Estimated by a model fitted to DFT

compound, symmetry, case, method, remark, charge-state transition level (+1/+3) referenced to the VBM [eV]
monoclinic HfO2, P21/c, Ni on Hf's site next to interstitial N, surrogate hybrid DFT (HSE06), shallow levels aren't counted, 0.79